At the ML-r2SCAN+rVV10 level, a-Si13.2Te8.5W5.7Sn4.1O68.6 (remark: a learned potential made the glass) shows an avg. bond length of 1.818 Å. At the ML-r2SCAN+rVV10 level, a-Zn27.1Si14Te1.3O57.6 (remark: a learned potential made the glass) shows an avg. bond length of 1.871 Å. According to ML-r2SCAN+rVV10, amorphous niobium-arsenic-selenium (30 at.% Nb, 29 at.% As and 41 at.% Se) (remark: a learned potential made the glass) has an avg. bond length of 2.503 Å. At the ML-r2SCAN+rVV10 level, amorphous Ni69Zn23B8 oxide (remark: a learned potential made the glass) shows an avg. bond length of 2.000 Å. According to ML-r2SCAN+rVV10, a-B36Bi4O60 (remark: a learned potential made the glass) has an avg. bond length of 1.554 Å. According to ML-r2SCAN+rVV10, amorphous iron-copper-fluorine (66 at.% Fe, 8 at.% Cu and 26 at.% F, density 1.900 g/cm³) (remark: a learned potential made the glass) has an avg. bond length of 2.316 Å. At the ML-r2SCAN+rVV10 level, a-Sr31Al19.8O26.1N23.1 (remark: a learned potential made the glass) shows an avg. bond length of 2.399 Å. At the ML-r2SCAN meta-GGA level, amorphous Fe56Ga24Ti20 (remark: a learned potential made the glass) shows an avg. bond length of 2.671 Å. At the ML-r2SCAN+rVV10 level, amorphous silicon-selenium (4 at.% Si and 96 at.% Se) (remark: a learned potential made the glass) shows an avg. bond length of 2.348 Å. At the ML-r2SCAN+rVV10 level, a-Sn24.8Zr6.6P1.7O66.9 (remark: a learned potential made the glass) shows an avg. bond length of 2.066 Å. According to ML-r2SCAN+rVV10, amorphous manganese-silicon (42 at.% Mn and 58 at.% Si, density 2.890 g/cm³) (remark: a learned potential made the glass) has an avg. bond length of 2.189 Å. At the ML-r2SCAN+rVV10 level, amorphous Ge81Al15Zr4 oxide (remark: a learned potential made the glass) shows an avg. bond length of 1.774 Å. According to ML-r2SCAN+rVV10, amorphous scandium-tin-tellurium (47 at.% Sc, 27 at.% Sn and 26 at.% Te) (remark: a learned potential made the glass) has an avg. bond length of 2.880 Å. According to ML-r2SCAN+rVV10, a-Hf22.7La6.5Si5.2O65.6 (remark: a learned potential made the glass) has an avg. bond length of 2.149 Å. At the ML-r2SCAN+rVV10 level, a-Si12Ge11Hf7.3Ti3O66.7 (remark: a learned potential made the glass) shows an avg. bond length of 1.807 Å. According to ML-r2SCAN+rVV10, a-Te10.7La10Ta9.7Zr3O66.6 (remark: a learned potential made the glass) has an avg. bond length of 2.195 Å.